These calculated values have been blurred a little, so none is exact.

In the case of As on Si's site next to Ge on Si's site in diamond cubic Si (Fd-3m), the minimum computed energy of the pair at 4.52 Å relative to the pair at its shortest separation (total charge +1) from approximate DFT-r2SCAN is about 0.04 eV.
Next is an oxygen divacancy in cubic scandium oxide (Ia-3), where approximate DFT-r2SCAN puts the minimum computed energy of the pair at 3.99 Å relative to the pair at its shortest separation (total charge +4) at about -0.48 eV.
For reference, the approximate DFT-r2SCAN minimum computed energy of the pair at 3.85 Å relative to the pair at its shortest separation (total charge -1) for a complex of a Ca-on-Al substitution and a La-on-Al substitution in alpha-alumina is about 0.4 eV.
Approximate DFT-r2SCAN puts the minimum computed energy of the pair at 3.36 Å relative to the pair at its shortest separation (total charge 0) for a complex of a F-on-O substitution and a N-on-O substitution in zircon-type hafnium silicate at about 0.48 eV.
Modelling a complex of a B-on-Ge substitution and a Sn-on-Ge substitution in zinc-blende Si0.5Ge0.5 (F-43m, an ordered alloy) (remark: B_Ge–Sn_Ge(-1) can rearrange into a lower defect) with approximate DFT-r2SCAN, one finds that the minimum computed energy of the pair at 5.55 Å relative to the pair at its shortest separation (total charge -1) is about 0.1 eV.
For the minimum computed energy of the pair at 4.3 Å relative to the pair at its shortest separation (total charge +1) for a complex of a N-on-O substitution and a vacant O site in m-zirconia, the approximate DFT-r2SCAN value is about 0.51 eV.
Approximate DFT-r2SCAN puts the minimum computed energy of the pair at 5.08 Å relative to the pair at its shortest separation (total charge +2) for Ge on In's site next to Si on In's site in bixbyite In2O3 (Ia-3) at 0.4 eV.
Entry for Be on Ga's site next to O on As's site in zinc-blende GaAs (F-43m): approximate DFT-r2SCAN minimum computed energy of the pair at 4.7 Å relative to the pair at its shortest separation (total charge 0) = 0.4 eV.
For a system consisting of a complex of a F-on-N substitution and a Sn-on-Ga substitution in gallium nitride, the approximate DFT-r2SCAN minimum computed energy of the pair at 3.73 Å relative to the pair at its shortest separation (total charge +3) is -0.86 eV.
Result for a complex of a Zn-on-Ga antisite and a Zn-on-Ga antisite in monoclinic IGZO (P2/m, an ordered alloy), approximate DFT-r2SCAN level, minimum computed energy of the pair at 4.61 Å relative to the pair at its shortest separation (total charge -2): -0.31 eV.
The predicted minimum computed energy of the pair at 4.54 Å relative to the pair at its shortest separation (total charge 0) for a complex of an Al-on-Hf substitution and a Nb-on-Hf substitution in monoclinic hafnium oxide (P21/c), using approximate DFT-r2SCAN, is about 0.2 eV.
